SnWO(AsO4) (P212121), at 300 K by ML-r2SCAN+U => constant-volume volumetric heat capacity ρc_v 2.09 MJ/(m³ K)
Ba2AgMoO6 (P21/c), at 300 K by ML-DFT-r2SCAN => constant-volume volumetric heat capacity ρc_v 2.39 MJ/(m³ K)
Ta3AsS6 (P63), at 300 K by ML-r2SCAN+rVV10 => constant-volume volumetric heat capacity ρc_v 1.84 MJ/(m³ K)
Er2Pu2O7 (Fd-3m), at 300 K by ML-DFT-r2SCAN => constant-volume volumetric heat capacity ρc_v 2.49 MJ/(m³ K)
C4H20MnN4O18V6 (P-1), at 300 K by ML-r2SCAN+rVV10 => constant-volume volumetric heat capacity ρc_v 2.19 MJ/(m³ K)
MgRh2RuO6 (R3), at 300 K by ML-DFT-r2SCAN => constant-volume volumetric heat capacity ρc_v 2.93 MJ/(m³ K)
YSr2SbO6 (R3), at 300 K by ML-r2SCAN+U => constant-volume volumetric heat capacity ρc_v 2.32 MJ/(m³ K)
BaMnIrF7 (C2/c), at 300 K by ML-r2SCAN+U => constant-volume volumetric heat capacity ρc_v 2.50 MJ/(m³ K)
LaSH (P63/mmc), at 300 K by ML-DFT-r2SCAN => constant-volume volumetric heat capacity ρc_v 1.64 MJ/(m³ K)
zircon-type holmium(III) phosphate, at 300 K by ML-DFT-r2SCAN => constant-volume volumetric heat capacity ρc_v 2.33 MJ/(m³ K)
Al2FeWO6 (P1), at 300 K by ML-r2SCAN+U => constant-volume volumetric heat capacity ρc_v 2.94 MJ/(m³ K)
K8Ni3H12Br2 (Pm-3m), at 300 K by ML-r2SCAN+rVV10 => constant-volume volumetric heat capacity ρc_v 1.52 MJ/(m³ K)
Se2S (C2), at 300 K by ML-r2SCAN+rVV10 => constant-volume volumetric heat capacity ρc_v 1.48 MJ/(m³ K)
Lu2Si2O7 (lutetium disilicate) (Fd-3m), at 300 K by ML-DFT-r2SCAN => constant-volume volumetric heat capacity ρc_v 2.89 MJ/(m³ K)
MgZrSi2O7 (C2), at 300 K by ML-DFT-r2SCAN => constant-volume volumetric heat capacity ρc_v 2.35 MJ/(m³ K)
Zr3TiO8 (P21/c), at 300 K by ML-DFT-r2SCAN => constant-volume volumetric heat capacity ρc_v 2.76 MJ/(m³ K)